Crystal  Symmetry  Case  Theory  Remark  Result
Ba₂HfO₄  I4/mmm  chlorine substitutional on oxygen (ClO), in the growth environment that most promotes this defect  ML-r²SCAN with HSE06 band edges  further charges may be stable  formation energy (E_F = E_g/2) 0.13 eV
Zr  P6₃/mmc  Al at infinite dilution  ML-r²SCAN  -  dissolution energy from the elemental solute -0.83 eV
BaSr₂MgHgTe₅  C2  -  ML-r²SCAN+rVV10  -  estimated band gap E_g 1.55 eV
Li₂CaGe₂Te₄  R3̄m  -  ML-HSE  -  estimated band gap E_g 1.91 eV